{"formula": "In₀.₆₈₇₅Ga₀.₃₁₂₅As₀.₆₈₇₅Sb₀.₃₁₂₅/AlₓGa₁₋ₓSb (x = 0.0625) heterojunction, coherently strained to (110)-oriented GaSb", "xc": "ML-HSE06+SOC", "remark": "this method failed a lab check", "electron barrier from In₀.₆₈₇₅Ga₀.₃₁₂₅As₀.₆₈₇₅Sb₀.₃₁₂₅ into Al₀.₀₆₂₅Ga₀.₉₃₇₅Sb [eV]": 0.81}
{"formula": "Hg0.625Mg0.375Se/Al0.5Ga0.5Sb on InP(001)", "xc": "ML-HSE06+SOC", "remark": "this method failed a lab check", "electron barrier from Hg₀.₆₂₅Mg₀.₃₇₅Se into Al₀.₅Ga₀.₅Sb [eV]": 1.19}
{"formula": "InₓGa₁₋ₓAs (x = 0.5)/In₀.₂₅Al₀.₇₅As₀.₆₈₇₅Sb₀.₃₁₂₅ heterojunction, coherently strained to (001)-oriented In₀.₇₅Al₀.₂₅As", "xc": "ML-HSE06+SOC", "remark": "this method failed a lab check", "electron barrier from In₀.₅Ga₀.₅As into In₀.₂₅Al₀.₇₅As₀.₆₈₇₅Sb₀.₃₁₂₅ [eV]": 0.95}
{"formula": "In₀.₅₆₂₅Al₀.₁₈₇₅Ga₀.₂₅As/In₀.₅₆₂₅Al₀.₄₃₇₅As₀.₉₃₇₅P₀.₀₆₂₅ heterojunction, coherently strained to (001)-oriented InP", "xc": "ML-HSE06+SOC", "remark": "this method failed a lab check", "electron barrier from In₀.₅₆₂₅Al₀.₁₈₇₅Ga₀.₂₅As into In₀.₅₆₂₅Al₀.₄₃₇₅As₀.₉₃₇₅P₀.₀₆₂₅ [eV]": 0.30}
{"formula": "AlₓGa₁₋ₓAs (x = 0.25)/Al₀.₁₂₅Ga₀.₈₇₅As₀.₂₅P₀.₇₅ heterojunction, coherently strained to (001)-oriented GaAs", "xc": "ML-HSE06+SOC", "remark": "this method failed a lab check", "electron barrier from Al₀.₂₅Ga₀.₇₅As into Al₀.₁₂₅Ga₀.₈₇₅As₀.₂₅P₀.₇₅ [eV]": -0.06}
{"formula": "HgₓMg₁₋ₓSe (x = 0.1875)/GaAs heterojunction, coherently strained to (001)-oriented GaAs", "xc": "ML-HSE06+SOC", "remark": "this method failed a lab check", "electron barrier from Hg₀.₁₈₇₅Mg₀.₈₁₂₅Se into GaAs [eV]": 0.10}
{"formula": "InAs0.9375Sb0.0625/AlAs0.75P0.25 on GaAs(001)", "xc": "ML-HSE06+SOC", "remark": "this method failed a lab check", "electron barrier from InAs₀.₉₃₇₅Sb₀.₀₆₂₅ into AlAs₀.₇₅P₀.₂₅ [eV]": 0.65}
{"formula": "Si₀.₆₅₆₂₅Ge₀.₂₁₈₇₅Sn₀.₁₂₅/Ge heterojunction, coherently strained to (001)-oriented Si₀.₇₈₁₂₅Ge₀.₂₁₈₇₅", "xc": "ML-HSE06+SOC", "remark": "this method failed a lab check", "electron barrier from Si₀.₆₅₆₂₅Ge₀.₂₁₈₇₅Sn₀.₁₂₅ into Ge [eV]": 0.33}
{"formula": "GaSb/AlAs₁₋ₓSbₓ (x = 0.4375) heterojunction, coherently strained to (110)-oriented InP", "xc": "ML-HSE06+SOC", "remark": "this method failed a lab check", "electron barrier from GaSb into AlAs₀.₅₆₂₅Sb₀.₄₃₇₅ [eV]": 0.10}
{"formula": "GaAs₁₋ₓSbₓ (x = 0.5)/In₀.₄₃₇₅Al₀.₃₇₅Ga₀.₁₈₇₅As heterojunction, coherently strained to (001)-oriented InP", "xc": "ML-HSE06+SOC", "remark": "this method failed a lab check", "electron barrier from GaAs₀.₅Sb₀.₅ into In₀.₄₃₇₅Al₀.₃₇₅Ga₀.₁₈₇₅As [eV]": -0.10}
{"formula": "In₀.₁₂₅Ga₀.₈₇₅As₀.₆₂₅Sb₀.₃₇₅/In₀.₁₂₅Al₀.₇₅Ga₀.₁₂₅As₀.₆₈₇₅Sb₀.₃₁₂₅ heterojunction, coherently strained to (001)-oriented InP", "xc": "ML-HSE06+SOC", "remark": "this method failed a lab check", "electron barrier from In₀.₁₂₅Ga₀.₈₇₅As₀.₆₂₅Sb₀.₃₇₅ into In₀.₁₂₅Al₀.₇₅Ga₀.₁₂₅As₀.₆₈₇₅Sb₀.₃₁₂₅ [eV]": 0.61}
{"formula": "InAs/In₀.₉₃₇₅Ga₀.₀₆₂₅As₀.₁₈₇₅P₀.₈₁₂₅ heterojunction, coherently strained to (001)-oriented AlP", "xc": "ML-HSE06+SOC", "remark": "this method failed a lab check", "electron barrier from InAs into In₀.₉₃₇₅Ga₀.₀₆₂₅As₀.₁₈₇₅P₀.₈₁₂₅ [eV]": 0.41}